Neural-network predictions for real and hypothetical materials (not calculations):

We ran ML-r2SCAN+rVV10 shifted to the HSE06 gap on Ag<sub>2</sub>CoSiTe<sub>4</sub> in Pmn2<sub>1</sub> and found that its refractive index along the c axis at 589 nm is 3.53.

We ran ML-r2SCAN+rVV10 shifted to the HSE06 gap on Cs<sub>3</sub>Np<sub>3</sub>Al<sub>10</sub>Co<sub>3</sub>Sb<sub>2</sub>Te<sub>13</sub> in C2/c and found that its refractive index along the c axis at 589 nm is 3.29.